These calculated values have been blurred a little, so none is exact.

We consider Ga migration by the vacancy mechanism in Ag (Fm-3m, fcc, on Ag's site, paired with a vacancy of Ag), for which the approximate DFT-r2SCAN 3D migration energy barrier Em is 0.03 eV.
The entry for Ge(i) migration in cuprite cuprous oxide (2+ charge state) records the approximate DFT-HSE06 3D migration energy barrier Em as 0.6 eV.
Based on approximate r2SCAN with HSE06 band edges, the ΦBp for Li on Ga2AsSb(001) (remark: this method failed a lab check: a barrier's change between two contacts on one III–V crystal; this method failed a lab check: a barrier's change between two nitrides or other such compounds on Si or Ge) is estimated at 1.25 eV.
Going by approximate r2SCAN+rVV10 with HSE06 band edges, the Ev(In2Se3-oct) - Ev(ZrNCl) for the ZrNCl/In2Se3-oct vdW heterojunction (remark: this method failed a lab check: barrier for holes) should be 0.8 eV.
For a system consisting of C2/c CaAl4O7(100) on Pnma GeS(100), the approximate r2SCAN+rVV10 with HSE06 band edges Ev(CaAl4O7) - Ev(GeS) is about -3.51 eV.
Result for substitutional C on the O site neighboring substitutional S on the O site in monoclinic hafnium oxide (P2_1/c, No. 14) (remark: the host may rearrange around C_O–S_O(+8); C_O–S_O(+8) may not be converged; a level of C_O–S_O may be missing), approximate DFT-HSE06 level, metastable trap depth Ec − Et (8+/7+): about 4.4 eV.
Property: pair binding energy for neutral defects (positive means attraction); system: substitutional Sn on the In site neighboring the O self-interstitial in bixbyite indium oxide; approximate DFT-HSE06 value: about 0.5 eV.
